ML-DFT (r2SCAN) predicts that amorphous alumina covered by crystalline NbZrC₂, with 2 interfacial O atoms per nm² (remark: a learned potential made the glass; this method failed a lab check) has a WF_eff of 5.34 eV. ML-DFT (r2SCAN) predicts that amorphous hafnium oxide covered by Re₃Ta (remark: a learned potential made the glass; this method failed a lab check) has a WF_eff of 3.94 eV. ML-DFT (r2SCAN) gives amorphous hafnium oxide covered by crystalline Tc₃Ag (remark: a learned potential made the glass; this method failed a lab check) a WF_eff of 4.21 eV. ML-DFT (r2SCAN) gives Mn3Lu on amorphous HfO2 (remark: a learned potential made the glass; this method failed a lab check) a WF_eff of 3.45 eV. ML-DFT (r2SCAN) gives amorphous alumina covered by MoRu (remark: a learned potential made the glass; this method failed a lab check) a WF_eff of 4.17 eV. ML-DFT (r2SCAN) gives amorphous hafnium oxide covered by Al₃Au (remark: a learned potential made the glass; this method failed a lab check) a WF_eff of 3.43 eV. ML-DFT (r2SCAN) gives Mo3Sn on amorphous Al2O3 with 2 O/nm² between them (remark: a learned potential made the glass; this method failed a lab check) a WF_eff of 4.42 eV. ML-DFT (r2SCAN) gives CuRu on amorphous HfO2 (remark: a learned potential made the glass; this method failed a lab check) a WF_eff of 4.14 eV. ML-DFT (r2SCAN) gives amorphous alumina covered by crystalline Ti₃TaC₄, with 2 interfacial O atoms per nm² (remark: a learned potential made the glass; this method failed a lab check) a WF_eff of 5.25 eV. ML-DFT (r2SCAN) predicts that amorphous hafnium oxide covered by crystalline W₃MoN₄, with 2 interfacial O atoms per nm² (remark: a learned potential made the glass; this method failed a lab check) has a WF_eff of 4.54 eV. ML-DFT (r2SCAN) gives amorphous zirconia covered by crystalline AlNb (remark: a learned potential made the glass; this method failed a lab check) a WF_eff of 3.71 eV. ML-DFT (r2SCAN) predicts that largely disordered Sc3Ni on amorphous HfO2 (remark: a learned potential made the glass; this method failed a lab check) has a WF_eff of 3.41 eV. ML-DFT (r2SCAN) predicts that amorphous hafnium oxide covered by crystalline V₃HfC₄ (remark: a learned potential made the glass; this method failed a lab check) has a WF_eff of 4.40 eV. ML-DFT (r2SCAN) predicts that largely disordered Al3Be on amorphous HfO2 with 4.5 O/nm² between them (remark: a learned potential made the glass; this method failed a lab check) has a WF_eff of 3.53 eV. ML-DFT (r2SCAN) predicts that InRh on amorphous Al2O3 (remark: a learned potential made the glass; this method failed a lab check) has a WF_eff of 4.19 eV. ML-DFT (r2SCAN) gives amorphous zirconia covered by crystalline MoVN₂, with 4.5 interfacial O atoms per nm² (remark: a learned potential made the glass; this method failed a lab check) a WF_eff of 5.03 eV.